- amorphous SiO2–HfO2 dielectric stack whose Ca–Ce–O interlayer contains 10.9×10¹⁴ cations per square centimetre (50% Ca and 50% Ce): ML-r2SCAN meta-GGA (remark: a learned potential made the glass; this method failed a lab check; the HfO2 is largely crystalline) V_t shift -0.63 V
- a-SiO2/a-HfO2 heterostructure with a ternary oxide interlayer of 50 cation% Ge and 50 cation% Li: ML-r2SCAN meta-GGA (remark: a learned potential made the glass; this method failed a lab check; the HfO2 is largely crystalline) V_t shift -0.55 V
- a-SiO2/a-HfO2 heterostructure with a ternary oxide interlayer of 75 cation% V and 25 cation% Sc: ML-r2SCAN meta-GGA (remark: a learned potential made the glass; this method failed a lab check; the HfO2 is largely crystalline) V_t shift -0.18 V
- a-SiO2/a-HfO2 heterostructure with a ternary oxide interlayer of 75 cation% Te and 25 cation% Ca: ML-r2SCAN meta-GGA (remark: a learned potential made the glass; this method failed a lab check; the HfO2 is largely crystalline) V_t shift -0.81 V
- a-SiO2/a-HfO2 heterostructure with a ternary oxide interlayer of 75 cation% Lu and 25 cation% Mg: ML-r2SCAN meta-GGA (remark: a learned potential made the glass; this method failed a lab check; the HfO2 is largely crystalline) V_t shift -0.26 V
- a-SiO2/a-HfO2 heterostructure with a ternary oxide interlayer of 75 cation% Mg and 25 cation% Be: ML-r2SCAN meta-GGA (remark: a learned potential made the glass; this method failed a lab check; the HfO2 is largely crystalline) V_t shift -0.26 V
- amorphous SiO2/HfO2 with an oxide layer of 75% Ac and 25% V: ML-r2SCAN meta-GGA (remark: a learned potential made the glass; this method failed a lab check; the HfO2 is largely crystalline) V_t shift -0.51 V
- a-SiO2/a-HfO2 heterostructure with a ternary oxide interlayer of 75 cation% Al and 25 cation% Lu: ML-r2SCAN meta-GGA (remark: a learned potential made the glass; this method failed a lab check; the HfO2 is largely crystalline) V_t shift 0.03 V
- a-SiO2/a-HfO2 heterostructure with a ternary oxide interlayer of 75 cation% Sn and 25 cation% Mg: ML-r2SCAN meta-GGA (remark: a learned potential made the glass; this method failed a lab check; the HfO2 is largely crystalline) V_t shift -0.10 V
- a-SiO2/a-HfO2 heterostructure with a ternary oxide interlayer of 50 cation% Na and 50 cation% Nb: ML-r2SCAN meta-GGA (remark: a learned potential made the glass; this method failed a lab check; the HfO2 is largely crystalline) V_t shift -1.03 V
- a-SiO2/a-HfO2 heterostructure with a ternary oxide interlayer of 75 cation% Na and 25 cation% B: ML-r2SCAN meta-GGA (remark: a learned potential made the glass; this method failed a lab check; the HfO2 is largely crystalline) V_t shift -1.37 V
- amorphous SiO2/HfO2 with a dipole layer of Tm oxide (3.6×10¹⁴ cations/cm²): ML-r2SCAN meta-GGA (remark: a learned potential made the glass; this method failed a lab check; the HfO2 is largely crystalline) V_t shift -0.24 V
- a-SiO2/a-HfO2 heterostructure with a ternary oxide interlayer of 50 cation% Al and 50 cation% U: ML-r2SCAN meta-GGA (remark: a learned potential made the glass; this method failed a lab check; the HfO2 is largely crystalline) V_t shift -0.01 V
- a-SiO2/a-HfO2 heterostructure with a ternary oxide interlayer of 50 cation% V and 50 cation% Lu: ML-r2SCAN meta-GGA (remark: a learned potential made the glass; this method failed a lab check; the HfO2 is largely crystalline) V_t shift -0.12 V
- amorphous SiO2/HfO2 with an oxide layer of 75% Th and 25% Y: ML-r2SCAN meta-GGA (remark: a learned potential made the glass; this method failed a lab check; the HfO2 is largely crystalline) V_t shift -0.38 V
- a-SiO2/a-HfO2 heterostructure with a ternary oxide interlayer of 75 cation% Tb and 25 cation% Na: ML-r2SCAN meta-GGA (remark: a learned potential made the glass; this method failed a lab check; the HfO2 is largely crystalline) V_t shift -0.82 V